1. Mg(OH)2 (0001) surface (P-3m1, no. 164), from the bulk band edges: ML-HSE06 ionization energy 5.47 eV
2. NaMo3O8 (10-1) surface (C2/m, no. 12), from the bulk band edges: ML-r2SCAN+U ionization energy 6.78 eV
3. Li4OF2 (R-3m), (0001) surface, from the bulk band edges: ML-r²SCAN ionization energy 5.31 eV
4. CsYHf2Te6 (Cmc21), (130) surface, from the bulk band edges: ML-HSE06 ionization energy 4.90 eV